Learned estimates of DFT results for possibly hypothetical materials (not calculations):

We ran ML-r²SCAN+U+rVV10 shifted to the HSE06 gap on KCoCl3 (P63/mmc) and found that its optical absorption coefficient for vertical transitions at a wavelength of 589 nm is 0 per μm. We ran ML-r²SCAN+rVV10 shifted to the HSE06 gap on C16H12F3NO3 (P-1) and found that its optical absorption coefficient for vertical transitions at a wavelength of 589 nm is 0 per μm. We ran ML-r²SCAN shifted to the HSE06 gap on ZrSeO3 (R3c) and found that its optical absorption coefficient for vertical transitions at a wavelength of 589 nm is 0 per μm. When RbTl2LaCl6 (R3) is calculated with ML-r²SCAN+rVV10 shifted to the HSE06 gap, the optical absorption coefficient for vertical transitions at a wavelength of 589 nm is 0 per μm. We ran ML-r²SCAN+rVV10 shifted to the HSE06 gap on K3Ac2SbTe3Se3 (P-1) and found that its optical absorption coefficient for vertical transitions at a wavelength of 589 nm is 0 per μm. When Rb2LiYF6 (P21/c) is calculated with ML-r²SCAN+U shifted to the HSE06 gap, the optical absorption coefficient for vertical transitions at a wavelength of 589 nm is 0 per μm. When Tl6PdRuF15 (Cm) is calculated with ML-r²SCAN shifted to the HSE06 gap, the optical absorption coefficient for vertical transitions at a wavelength of 589 nm is 1 per μm. When Tl2TcBr4I2 (C2/m) is calculated with ML-r²SCAN+rVV10 shifted to the HSE06 gap, the optical absorption coefficient for vertical transitions at a wavelength of 589 nm is 0 per μm. When Cs2K5Tl3Cu10Br20 (I222) is calculated with ML-r²SCAN+rVV10 shifted to the HSE06 gap, the optical absorption coefficient for vertical transitions at a wavelength of 589 nm is 0 per μm. When Ba3Rh2O6 (R-3c) is calculated with ML-r²SCAN shifted to the HSE06 gap, the optical absorption coefficient for vertical transitions at a wavelength of 589 nm is 0 per μm. We ran ML-r²SCAN shifted to the HSE06 gap on K6MgF8 (Fm-3m) and found that its optical absorption coefficient for vertical transitions at a wavelength of 589 nm is 0 per μm. We ran ML-r²SCAN shifted to the HSE06 gap on Sr3MgRe2N6 (P-3m1) and found that its optical absorption coefficient for vertical transitions at a wavelength of 589 nm is 0 per μm.